Estimated by a model fitted to DFT

compound; theory; remark; work of separation W_sep [J m-2]
Ca2Sn(100) covered by K2PtCl4(001); surrogate r2SCAN+rVV10; -; 1.22
Au(111)/CaWO4(001); surrogate r2SCAN+rVV10; this method failed a lab check: a work of adhesion's change between two substrates; 0.43
P-3m1 PtS2(0001) on R-3m Sb2Te2Se(0001); surrogate r2SCAN+rVV10; -; 0.28
Pm-3m TaIr3(111) on Fm-3m Pt(100); surrogate r2SCAN+rVV10; -; 5.06
ScAs(100) covered by Ba2Nb5O9(001); surrogate r2SCAN+rVV10; -; 1.12
Zn(0001)/SnO2(100); surrogate r2SCAN+rVV10; this method failed a lab check: a work of adhesion's change between two substrates; 0.85
Na2PtO2(011) covered by TaNi3(010); surrogate r2SCAN+rVV10; this method failed a lab check: work of separation; 1.21
P43212 SiO2(100) on Fm-3m PbSe(111); surrogate r2SCAN+rVV10; -; 1.47
Pm-3m SrTiO3(100) on C2/m Al2O3(100); surrogate r2SCAN+rVV10; -; 0.82
CdO(100) covered by Mo2C(111); surrogate r2SCAN+rVV10; this method failed a lab check: work of separation; 2.46
Pd3S(110) covered by δ-NbN(100); surrogate r2SCAN+rVV10; -; 1.88
Sb2Te(0001) covered by Y2C(0001); surrogate r2SCAN+rVV10; -; 1.99